Neural-network predictions for possibly hypothetical materials:

Q: What does ML-r2SCAN+rVV10 give for monoclinic AuCsSe3 (space group C2/c, #15) (at 300 K)?
A: The volumetric specific heat at constant volume is 1.3 MJ/(m³ K).

Task: estimate the ML-DFT (r2SCAN) result for trigonal PuZn (space group P-31m, #162).
Answer: lowest principal unscreened plasma frequency 2.2 eV

Q: What does ML-DFT (r2SCAN) give for tetragonal Al6NiSc2Si4 (space group I-4m2, #119)?
A: The Poisson ratio (ν) is 0.25.

Q: What does ML-DFT (r2SCAN) give for monoclinic BIr6Sn2 (space group P2_1/m, #11)?
A: The ratio of bulk to shear moduli (K/G) is 2.5.

Q: What does ML-r2SCAN+rVV10 give for tetragonal Li2SnSrTe4 (space group I-42m, #121)?
A: The me* in the ab plane is 0.4 m0.

Q: What does ML-r2SCAN+rVV10 and r2SCAN give for Ag2MgSnSe4 (space group I-42m)?
A: The intensity of the strongest infrared line is 513 km/mol.

Task: estimate the ML-hybrid DFT (HSE06) result for orthorhombic Li3MoNO3 (space group Pmn2_1, #31).
Answer: estimated smallest direct band-gap energy Eg,dir 5.4 eV

Task: estimate the ML-r2SCAN+rVV10 shifted to the HSE06 gap result for monoclinic S4SnTl2Zr (space group C2/c, #15).
Answer: refractive index n (λ = 589 nm) 3.9